# A fitted model's guesses

ML-HSE run on Ag2GeSe4Zn (space group I-4, No. 82) finished: ε(0) = 10.0
ML-HSEsol run on BEuN2 (space group R-3m, No. 166) finished: ε(0) = 13.8
ML-HSE run on Sr3SiGe2B6O18 (space group P-1) finished: ε(0) = 8.5
ML-r2SCAN0 run on O6SeY2 (space group C2/c, No. 15) finished: ε(0) = 13.0
ML-r2SCAN and r2SCAN+rVV10 run on HgMg2Se5Zn2 (space group I-4m2, No. 119) finished: ε(0) = 10.2
ML-r2SCAN and r2SCAN+rVV10 run on Sr2HfSe3S2 (space group Cmcm) finished: ε(0) = 13.3
ML-r²SCAN run on Ba2O5Y2 (space group P-1, No. 2) finished: ε(0) = 17.9
ML-r2SCAN+U and HSE06 run on Ca2TmTaO6 (space group Imm2) finished: ε(0) = 27.1
ML-r²SCAN run on Na3AlF6 (space group P21/c) finished: ε(0) = 6.9
ML-r²SCAN run on CaSn(BO3)2 (space group R-3) finished: ε(0) = 8.5
ML-r²SCAN run on AgGeBiO4 (space group P-4) finished: ε(0) = 19.0
ML-r²SCAN run on InO18Sc2Ta3Ti3 (space group Pca2_1, No. 29) finished: ε(0) = 54.1
ML-PBE0 run on Er4O24Os2RbTlW4 (space group C2, No. 5) finished: ε(0) = 17.7
ML-r2SCAN and r2SCAN+rVV10 run on F2NSiTl (space group Cmc2_1, No. 36) finished: ε(0) = 13.0
ML-r²SCAN run on Sr3CdS4 (space group P-43m) finished: ε(0) = 7.0
ML-r2SCANh run on Co3Te4Zn (space group P-43m, No. 215) finished: ε(0) = 10.3